Surrogate-model predictions

Formula & Functional & Remark & Work of separation W$_{sep}$ [J m⁻²] \\
\hline
Pna21 LiB3O5(100) on Pnma GdAlO3(001) & ML-estimated r2SCAN+rVV10 & - & 2.1 \\
Ni(001) on Ni2B(101) (CuAl2 structure) & ML-estimated r2SCAN+rVV10 & this method has passed no lab check, and failed one on pairs that react & 4.7 \\